Surrogate-model predictions

Crystal  Theory  Remark  W_sep [J/m²]
Pm-3n Nb3Pt(100)/Fm-3m Ir(110) junction  ML-estimated r2SCAN+rVV10  -  6.16
P-31m InSiTe3(0001)/P6_3/mmc MnTe(0001) junction  ML-estimated r2SCAN+rVV10  -  0.29
Fm-3m ScSe(100)/Pm-3m VTc(100) junction  ML-estimated r2SCAN+rVV10  -  2.47
P6_3/mmc AuSn(0001)/Im-3m Ta(110) junction  ML-estimated r2SCAN+rVV10  -  3.57
Pm-3m ThTe(100) on P6/mmm LaGa2(10-12)  ML-estimated r2SCAN+rVV10  -  2.83
Im-3m Nb(110)/I4/mmm Sr4As2O(101) junction  ML-estimated r2SCAN+rVV10  this method failed a lab check: work of separation  1.57
I4/m Ti5Se4(110)/P6_3mc CdSe(10-10) junction  ML-estimated r2SCAN+rVV10  this method failed a lab check: work of separation  0.57
Pbcn FeAl3Si2(110)/P4/mbm Ta3B2(110) junction  ML-estimated r2SCAN+rVV10  -  4.08
I4_1md NbAs(101)/Fm-3m Cu(110) junction  ML-estimated r2SCAN+rVV10  -  2.6
Pnma PtSi(101)/P-3m1 SrMg2Sb2(10-11) junction  ML-estimated r2SCAN+rVV10  this method failed a lab check: work of separation  1.23
Pm-3m TaIr3(111) on P-3m1 PtSe2(0001)  ML-estimated r2SCAN+rVV10  -  1.91
P6/mmm NdGa2(10-12)/P4_2/ncm AuBr(001) junction  ML-estimated r2SCAN+rVV10  this method failed a lab check: work of separation  1.61